Formula & Theory & Remark & Predicted Tauc gap [eV] \\
\hline
Sb$_{0.41}$Se$_{0.28}$Ge$_{0.23}$In$_{0.08}$ glass & ML-r²SCAN with HSE06's shift & a learned potential made the glass; this method failed a lab check & 0.27 \\
amorphous Hf65Si23Mg6Ge6 oxide & ML-r²SCAN with HSE06's shift & a learned potential made the glass; this method failed a lab check & 5.66 \\
AlScO$_{x}$ glass (Al:Sc = 95:5) & ML-r²SCAN with HSE06's shift & a learned potential made the glass; this method failed a lab check & 5.79 \\
Hf$_{0.55}$Zn$_{0.23}$Si$_{0.14}$Zr$_{0.08}$O$_{1.77}$ glass & ML-r²SCAN with HSE06's shift & a learned potential made the glass; this method failed a lab check & 5.30 \\
Sn$_{0.61}$Ba$_{0.17}$Si$_{0.12}$La$_{0.1}$O$_{1.78}$ glass & ML-r²SCAN with HSE06's shift & a learned potential made the glass; this method failed a lab check & 3.24 \\
Hf$_{0.68}$Mg$_{0.22}$Al$_{0.1}$O$_{1.73}$ glass & ML-r²SCAN with HSE06's shift & a learned potential made the glass; this method failed a lab check & 5.60 \\
Se$_{0.46}$Ge$_{0.35}$Si$_{0.19}$ glass & ML-r²SCAN with HSE06's shift & a learned potential made the glass; this method failed a lab check & 1.04 \\
amorphous Si48Fe41Ge11 oxide & ML-r²SCAN with HSE06's shift & a learned potential made the glass; this method failed a lab check & 4.58 \\
amorphous Al56Si29Zr15 oxynitride with 9% N & ML-r²SCAN with HSE06's shift & a learned potential made the glass; this method failed a lab check & 5.00 \\
Se$_{0.56}$Ge$_{0.24}$As$_{0.2}$ glass & ML-r²SCAN with HSE06's shift & a learned potential made the glass; this method failed a lab check & 1.45 \\
amorphous Ti64Si36 oxynitride with 44% N & ML-r²SCAN with HSE06's shift & a learned potential made the glass; this method failed a lab check & 3.22 \\
Te$_{0.82}$Ge$_{0.08}$Si$_{0.05}$Se$_{0.05}$ glass & ML-r²SCAN with HSE06's shift & a learned potential made the glass; this method failed a lab check & 0.62 \\
Se$_{0.59}$Sb$_{0.23}$Ge$_{0.18}$ glass & ML-r²SCAN with HSE06's shift & a learned potential made the glass; this method failed a lab check & 1.37 \\
Sr$_{0.42}$Si$_{0.27}$Ta$_{0.22}$Nb$_{0.09}$O$_{1.74}$ glass & ML-r²SCAN with HSE06's shift & a learned potential made the glass; this method failed a lab check & 4.94 \\
Se$_{0.43}$Ge$_{0.26}$S$_{0.18}$Ag$_{0.13}$ glass & ML-r²SCAN with HSE06's shift & a learned potential made the glass; this method failed a lab check & 1.27 \\
La$_{0.55}$Si$_{0.4}$B$_{0.05}$O$_{1.7}$ glass & ML-r²SCAN with HSE06's shift & a learned potential made the glass; this method failed a lab check & 6.06 \\